Estimated by a model fitted to DFT

| compound | symmetry | case | method | migration barrier [eV] |
|---|---|---|---|---|
| ZnTe | F-43m | Re migration by the interstitial mechanism, zinc-blende, charge +1 | ML-estimated r2SCAN | 1.1 |
| CaF2 | Fm-3m | I migration by the vacancy mechanism, fluorite-type, on F's site, paired with a vacancy of F, charge +1 | estimated HSE06 | 2.03 |
| diamond-cubic Si | - | Va(Si)-mediated Be(Si) diffusion, q=+2 | ML-estimated HSE06 | 1.59 |
| zincblende CdTe | - | nitrogen hopping between interstitial positions, q=-1 | surrogate HSE06 | 1.05 |
| cuprite Cu2O | - | aluminum hopping between interstitial positions, q=+3 | surrogate r2SCAN | 0.7 |
| wurtzite AlN | - | rhenium hopping between interstitial positions, q=+3 | ML-HSE06 | 2.37 |
| BN | F-43m | Ca migration by the vacancy mechanism, zinc-blende, on B's site, paired with a vacancy of B, charge -4 | estimated r2SCAN | 3.56 |
| zincblende AlAs | - | molybdenum hopping between interstitial positions, q=+2 | estimated r2SCAN | 1.27 |
| zincblende GaP | - | ruthenium hopping between interstitial positions, q=+1 | estimated HSE06 | 0.95 |
| bixbyite In2O3 | - | arsenic hopping between interstitial positions, q=-1 | ML-estimated HSE06 | 1.32 |
| zincblende ZnSe | - | gold hopping between interstitial positions, q=-1 | estimated HSE06 | 0.78 |
| zincblende GaAs | - | Va(Ga)-mediated Fe(Ga) diffusion, q=-3 | ML-r2SCAN | 1.99 |
| rocksalt TaC | - | Va(Ta)-mediated Ag(Ta) diffusion | estimated r2SCAN | 4.42 |
| θ-Al2O3 | - | arsenic hopping between interstitial positions, q=+3 | ML-estimated r2SCAN | 1.14 |
| SnO | P4/nmm | Cr migration by the interstitial mechanism, tetragonal, charge +3 | ML-estimated HSE06 | 0.97 |
| C | Fd-3m | I migration by the vacancy mechanism, diamond-cubic, on C's site, paired with a vacancy of C, charge -1 | ML-estimated r2SCAN | 9.76 |
| polar orthorhombic HfO2 | - | Va(Hf)-mediated Fe(Hf) diffusion, q=0 | ML-r2SCAN | 2.67 |
| β-Ga2O3 | - | manganese hopping between interstitial positions, q=+1 | ML-estimated r2SCAN | 0.39 |
| SiO2 | P3221 | H migration by the interstitial mechanism, α-quartz, charge +1 | surrogate HSE06 | 0.49 |
| garnet Y3Al5O12 | - | germanium hopping between interstitial positions, q=0 | ML-HSE06 | 0.63 |
| ZnO | P63mc | Mn migration by the interstitial mechanism, wurtzite, charge +3 | ML-predicted HSE06 | 1.02 |
| orthorhombic Si2N2O | - | manganese hopping between interstitial positions, q=+3 | ML-predicted r2SCAN | 0.64 |
| 3C-SiC | - | Va(Si)-mediated Ba(Si) diffusion, q=-2 | ML-r2SCAN | 4.22 |
| tetragonal ZrO2 | - | gold hopping between interstitial positions, q=+3 | estimated r2SCAN | 2.19 |
| ordered zincblende In0.5Ga0.5As | - | tin hopping between interstitial positions, q=0 | estimated HSE06 | 0.56 |
| zincblende GaSb | - | gold hopping between interstitial positions, q=+1 | ML-estimated r2SCAN | 0.34 |
| InGaZnO4 | P2/m | Nb migration by the interstitial mechanism, ordered crystalline, charge +2 | ML-estimated r2SCAN | 1.17 |
| zircon-type ZrSiO4 | - | titanium hopping between interstitial positions, q=0 | surrogate HSE06 | 0.62 |
| BAs | F-43m | Au migration by the interstitial mechanism, zinc-blende, charge -1 | surrogate HSE06 | 1.47 |
| zincblende InP | - | tungsten hopping between interstitial positions, q=+2 | ML-predicted HSE06 | 1.39 |
| CoSi2 | Fm-3m | Sc migration by the vacancy mechanism, fluorite-type, on Co's site, paired with a vacancy of Co | surrogate r2SCAN | 2.77 |
| fcc Au | - | Va(Au)-mediated H(Au) diffusion | ML-r2SCAN | 0.38 |